A fitted model's guesses for known or invented materials:

a-As21Te79 / ML-r2SCAN+rVV10 (remark: a learned potential made the glass) / Young modulus: 19 GPa
CrHSiO3·2H2O [No. 19] / ML-r2SCAN+U and HSE06 / ε_∞: 2.7
Pd2B (101)/Zn3Mo2O9 (10-2) interface / ML-r2SCAN+rVV10 (remark: this method failed a lab check) / ideal work of separation (W_sep): 1.0 J m-2
B3Sn [No. 223], B_Sn–Sn_B double antisite, charge: 0 / ML-r²SCAN / energy cost of swapping two nearby atoms: 3.6 eV
Ac2FePuO8 [Cmmm] / ML-r²SCAN / hole eff. mass: 3.2 m_0
GaP0.0625As0.9375/GaP0.125As0.875 heterostructure on GaAs(001) / ML-HSE06+SOC (remark: this method failed a lab check) / VBM of the first layer relative to the second layer: 0.0 eV
barium neodymium manganese oxide (BaNd2MnO5) [No. 140], for T = 300 K / ML-r2SCAN+U / lattice thermal conductivity without isotope scattering: 2.5 W m-1 K-1
MgWO4 [Cmcm], N on O's site / ML-r2SCAN with HSE06 band edges (remark: further charges may be stable) / (0/−) thermodynamic transition level above the valence band edge: 2.6 eV